Surrogate-model predictions

Re replacing a Mg atom paired with substitutional Y on the Mg sublattice in rock-salt MgO was studied in ML-estimated HSE06 (remark: shallow levels aren't counted), where its energy of the +1/0 transition above the valence band top equals 5.33 eV.

Within ML-predicted HSE06, C on Hf's site next to Ca on Hf's site in monoclinic HfO2 (remark: shallow levels aren't counted) is found to have a transition level above valence band (+2/+1) of 0.48 eV.

Within surrogate HSE06, P on Ga's site next to Zr on Ga's site in β-Ga2O3 is found to have a binding energy with pair and constituents neutral of 0.4 eV.

Within surrogate HSE06, an extra, interstitial Zn atom beside Zr at a Zn site in wurtzite ZnO (remark: shallow levels aren't counted) is found to have a ε(+4/+2) − E_V of 1.97 eV.

Palladium migration by the interstitial mechanism in LiTaO3 [R3c] (rhombohedral, charge 0) was studied in ML-estimated r2SCAN, where its long-range migration barrier equals 0.78 eV.

Within estimated HSE06, the As-on-Zr substitution and the H interstitial side by side in HfZrO4 [Pc] (an ordered alloy) (remark: shallow levels aren't counted) is found to have a (+2/0) level measured from the valence band maximum of 3.19 eV.

Within estimated HSE06, the Cl_C-Te_C pair in 4H-SiC (remark: shallow levels aren't counted) is found to have a E(+2/+1) − E_VBM of 2.02 eV.

A La atom occupying an Al site beside Ga at an Al site in alpha-Al2O3 [R-3c] was studied in ML-HSE06 (remark: shallow levels aren't counted), where its E_C − ε(+1/0) equals 7.24 eV.